Output of a DFT surrogate:

orthorhombic SrZr4Al4In4Ga5 (Fmmm) / ML-DFT-r2SCAN / imaginary part of the dielectric constant due to interband transitions at 0.5 eV: 52
tetragonal Sc2MgGeC (P4/mmm) / ML-DFT-r2SCAN / imaginary part of the dielectric constant due to interband transitions at 0.5 eV: 17
tetragonal Sr2WBi4 intermetallic (I4/mmm) / ML-r2SCAN+rVV10 / imaginary part of the dielectric constant due to interband transitions at 0.5 eV: 36
Sr3Ga4Be2 (C2/m) / ML-DFT-r2SCAN / imaginary part of the dielectric constant due to interband transitions at 0.5 eV: 35
orthorhombic Sc2MnAu intermetallic (Pbam) / ML-DFT-r2SCAN / imaginary part of the dielectric constant due to interband transitions at 0.5 eV: 60
orthorhombic Sr14V7TeP7Pd43 (Cmm2) / ML-DFT-r2SCAN / imaginary part of the dielectric constant due to interband transitions at 0.5 eV: 50
orthorhombic RhAuAl2 intermetallic (Amm2) / ML-DFT-r2SCAN / imaginary part of the dielectric constant due to interband transitions at 0.5 eV: 40
Si3AgGe2 (Immm) / ML-DFT-r2SCAN / imaginary part of the dielectric constant due to interband transitions at 0.5 eV: 17
YHf3Zr3TiSi4B12 (Amm2) / ML-DFT-r2SCAN / imaginary part of the dielectric constant due to interband transitions at 0.5 eV: 43
Y2NiIr2 (Immm) / ML-DFT-r2SCAN / imaginary part of the dielectric constant due to interband transitions at 0.5 eV: 57
orthorhombic Sr15Tb5Al3GePt8 (Pmma) / ML-DFT-r2SCAN / imaginary part of the dielectric constant due to interband transitions at 0.5 eV: 47
monoclinic YReBN2 (C2/m) / ML-DFT-r2SCAN / imaginary part of the dielectric constant due to interband transitions at 0.5 eV: 9